Estimated by a model fitted to DFT

We ran estimated r2SCAN+rVV10 on a film of SrN2O6(100) (Pa-3) on LaAlO3(01-12) (R-3c) and found that its work per unit area to separate the interface into two free surfaces is 1.09 J m⁻².